| Crystal | Space group | Case | Method | Remark | Donor level (+/0) above Ev [eV] |
|---|---|---|---|---|---|
| C11H8N4 | P21/m | point defect V_{N} | ML-r²SCAN+rVV10 with HSE06 band edges | further charges may be stable | 0.11 |